formula; method; remark; effective gate work function φm,eff [eV]
largely disordered Ta3Ca gate on ZrO2; ML-DFT-r2SCAN; "a learned potential made the glass; this method failed a lab check"; 3.5
crystalline Ir3Sc gate on HfO2, with 7 O/nm² at the interface; ML-DFT-r2SCAN; "a learned potential made the glass; this method failed a lab check"; 5.0
Ir3Zr gate on HfSiO4; ML-DFT-r2SCAN; "a learned potential made the glass; this method failed a lab check"; 4.5
Co3Ga on amorphous HfO2; ML-DFT-r2SCAN; "a learned potential made the glass; this method failed a lab check"; 4.2
crystalline Ag3Cu gate on ZrO2; ML-DFT-r2SCAN; "a learned potential made the glass; this method failed a lab check"; 4.2
crystalline Pd gate on HfO2, with 2 O/nm² at the interface; ML-DFT-r2SCAN; "a learned potential made the glass; this method failed a lab check"; 5.7
crystalline MoZrN2 gate on SiO2; ML-DFT-r2SCAN; "a learned potential made the glass; this method failed a lab check"; 3.3
Sn3Re gate on HfSiO4; ML-DFT-r2SCAN; "a learned potential made the glass; this method failed a lab check"; 4.5
largely disordered CuHf gate on HfSiO4; ML-DFT-r2SCAN; "a learned potential made the glass; this method failed a lab check"; 3.9
Be3Ti gate on ZrO2; ML-DFT-r2SCAN; "a learned potential made the glass; this method failed a lab check"; 3.8
Pt3Cu gate on Al2O3; ML-DFT-r2SCAN; "a learned potential made the glass; this method failed a lab check"; 5.2
MnMg gate on HfO2; ML-DFT-r2SCAN; "a learned potential made the glass; this method failed a lab check"; 3.3